formula, space group, functional, result
RbZnO, #160, ML-r2SCAN shifted to the HSE06 gap, real part of the refractive index at 589 nm with the electric field perpendicular to c 2.1
Sr3Fe2Zn9, #1, ML-r2SCAN meta-GGA, reflectivity at 633 nm 60 %